Predictions of a model fitted to DFT:

rhombohedral Cu3S2 (copper sulfide) (R32, #155), (01-12)-oriented surface | an ML model of the study of adsorption in HSE06 (starting from r²SCAN's structures) | CO adsorption energy (HSE06): -0.61 eV
trigonal Mg2HgZn3P4 (magnesium mercury zinc phosphide) (P-3m1, #164), (0001)-oriented surface | an ML model of the study of adsorption in HSE06 (starting from r²SCAN's structures) | NH3 adsorption energy (HSE06): -0.72 eV
hexagonal Zr2Co12Bi2P17 (zirconium cobalt bismuth phosphide) (P-62m, #189), (10-11)-oriented surface | ML-r²SCAN | oxygen adsorption energy calculated with the r²SCAN functional: -0.64 eV
tetragonal Ni-Be compound Ni3Be(106) surface (I-4, #82) | an ML model of the study of adsorption in HSE06 (starting from r²SCAN's structures) | energy of hydrogen adsorption with the Heyd–Scuseria–Ernzerhof (HSE06) functional: -0.82 eV
GaAlSb2 (P-4m2), (112) surface | an ML model of the study of adsorption in HSE06 (starting from r²SCAN's structures) | energy of hydrogen adsorption with the Heyd–Scuseria–Ernzerhof (HSE06) functional: 0.46 eV
tetragonal Ta5WCrN5 (tantalum tungsten chromium nitride) (P4/nmm, #129), (001)-oriented surface | ML-r²SCAN | r2SCAN Ead(COOH): -1.42 eV
orthorhombic TbSnGe (terbium tin germanide) (Cmcm, #63), (110)-oriented surface | ML-RPBE | energy of hydrogen adsorption with the revised Perdew–Burke–Ernzerhof (RPBE) functional: -0.09 eV
rhombohedral SnGeTeSe(0001) surface (R3m, #160) | ML-RPBE | ΔE_OH* (RPBE): 0.68 eV
orthorhombic PtAg2SnS4 (platinum silver tin sulfide) (I222, #23), (011)-oriented surface | an ML model of the study of adsorption in HSE06+D4 (starting from r²SCAN's structures) | HSE06-D4 adsorption energy of OH: 0.53 eV
Zn3V2N5 (P21), (001) surface | ML-RPBE | ΔE_OH* (RPBE): -0.11 eV
tetragonal CaAg2SiS4(101) surface (I-42m, #121) | an ML model of the study of adsorption in HSE06+D4 (starting from r²SCAN's structures) | adsorption energy ΔE_H calculated with HSE06+D4: 1.11 eV
monoclinic Sn2Cs4Sb5HS14(011) surface (P21/c, #14) | ML-RPBE | energy of hydrogen adsorption with the revised Perdew–Burke–Ernzerhof (RPBE) functional: 0.37 eV
Hf3TiC4 (Pm-3m), (100) surface | ML-RPBE | energy of nitrogen adsorption with the revised Perdew–Burke–Ernzerhof (RPBE) functional: -0.16 eV
orthorhombic Zr-Fe-In compound Zr4Fe2In5(011) surface (Pbam, #55) | an ML model of the study of adsorption in HSE06+D4 (starting from r²SCAN's structures) | adsorption energy ΔE_O calculated with HSE06+D4: -2.22 eV
rhombohedral lead metatantalate (PbTa2O6) (R-3m, #166), (11-26)-oriented surface | ML-BEEF-vdW, on RPBE's structures | H adsorption energy (BEEF-vdW): 0.72 eV
tetragonal Fe-Sn-Bi compound Fe4SnBi2(110) surface (I4/mcm, #140) | ML-r²SCAN | carbon adsorption energy calculated with the r²SCAN functional: 2.57 eV